Surrogate-model predictions

monoclinic Ga2O3, Ta substituting for Ga neighboring Be substituting for Ga (TaGa–BeGa) by ML-estimated HSE06 => pairing energy (isolated defects minus complex) for n-type limit, EF = Ec 0.25 eV
cubic AlAs, interstitial Na neighboring N substituting for As (Na_i–N_As) by ML-HSE06 => pairing energy (isolated defects minus complex) for neutral defects 0.03 eV